Crystal	Functional	Remark	Electron injection barrier [eV]
monolayer h-BN/Cd(0001)	ML-r²SCAN+rVV10 with HSE06 band edges	this method failed a lab check	2.42
monolayer GaTe/Sc(0001)	ML-r²SCAN+rVV10 with HSE06 band edges	this method failed a lab check	0.90
monolayer TiS3/NiSi2(110)	ML-r²SCAN+rVV10 with HSE06 band edges	this method failed a lab check	0.23
monolayer HfSe2/In(101)	ML-r²SCAN+rVV10 with HSE06 band edges	this method failed a lab check	0.18